Estimates, from a fitted model

Columns: ML-estimated fundamental gap [eV]; ML-estimated average atomic volume [Å³]; ML-estimated shear modulus [GPa]; ML-estimated Debye temperature [kelvins]; ML-estimated coefficient of thermal conductivity [W/(m K)]
As1 Bi1 O6 Sr2 | 3.3 15.87 30 306 1.31
InH3I0.5Cl1.5O8 (P-1, No. 2) | 5.0 12.70 12 255 1.13
Al1 Co3 O5 | 2.5 9.74 70 548 7.7
Li3AsSe4 | 1.8 22.9 10 207 1.89
Hf1 N3 Nb1 | 1.6 11.24 120 489 6.8
MgBa0.1Co1.9O3 | 2.4 10.28 68 521 4.98
Hg1 O4 Sn1 Sr1 | 3.0 14.41 44 316 2.04
S6 Ta1 Tl2 V2 | 0.58 20.9 27 212 0.94